A fitted model's guesses for known or invented materials

- ordered Ta0.5Nb0.5W2 (C2/m, no. 12): ML-r²SCAN Debye temperature θ_D 351 K
- Sc3Te (Cmcm, no. 63): ML-r²SCAN Debye temperature θ_D 347 K